# Output of a DFT surrogate for known or invented materials (not simulated directly)

formula	space group	functional	result
trigonal Rb2NbCl6	P-3m1	ML-r2SCAN and HSE06	strongest infrared line 313 cm-1
monoclinic ZrSnSi2O7	C2	ML-r2SCAN shifted to the HSE06 gap	birefringence at 589 nm 0.09
Cs3Al2SbBrF11	I-42m	ML-r2SCAN shifted to the HSE06 gap	efficiency of an ideal solar cell 0.5 μm thick by direct absorption 0 %
orthorhombic YIn2	Imma	ML-r²SCAN	interband ε2 (1 eV) 29
YGa2(11-20) on ZnTe(100), fit 2	-	ML-r2SCAN+rVV10	shortest distance across 2.5 Å
monoclinic Li2NiPdO4	P2/m	ML-r2SCAN+U	Young's modulus 173 GPa
Bi6Zn2CO	Fm-3m	ML-r²SCAN	Debye temperature 172 K
triclinic C4H4N4O8	P-1	ML-r2SCAN+rVV10	distance to the next valence band 0.01 eV
monoclinic ordered In0.125Ga0.875P	Cm	ML-r²SCAN	largest shear d 1.6 pC/N
tetragonal HfRu2Al	P4/mmm	ML-r²SCAN	unscreened plasma energy of free electrons 5.3 eV
monoclinic Ga3VO6	C2/m	ML-r2SCAN+U	magnetisation 0.00 T
tetragonal Cs2YbMgAs2	P-4m2	ML-r2SCAN+rVV10	density 5.2 g/cm³
triclinic IrAg2Sn8	P-1	ML-r²SCAN	cohesive energy 3.5 eV/atom
orthorhombic Sr4RhTaO8	Cmmm	ML-r²SCAN	zero point energy 56 meV/atom
monoclinic SrZn11Al	C2/c	ML-r²SCAN	density 6.6 g/cm³
orthorhombic Ti2RhRu	Cmmm	ML-r²SCAN	resistivity times mean free path along worst axis 12 ×10⁻¹⁶ Ω m²
hexagonal Mg5Ge3C	P6_3/mcm	ML-r²SCAN	reflectance (550 nm) 51 %
AgI(110) on KCl(100)	-	ML-r2SCAN+rVV10	interface dipole 1.1 eV
monoclinic TiTa2S6	C2/m	ML-r2SCAN+rVV10	interband ε2 (3 eV) 3.2
tetragonal V6Sn5	P4/mmm	ML-r²SCAN	universal anisotropy index 0.09
Rh3InGe2	P63/mmc	ML-r²SCAN	vibrational free energy (298 K) -28 meV/atom
orthorhombic Y2ScSbO7	Imma	ML-r²SCAN	isochoric specific heat at 298 K 0.46 J/(g K)
trigonal Ba2Cd2O2TeS	P3m1	ML-r2SCAN+rVV10	hole mass (in the ab plane) 0.5 m_e
hexagonal LaScCTe	P6_3mc	ML-r²SCAN	interband ε2 (1.25 eV) 8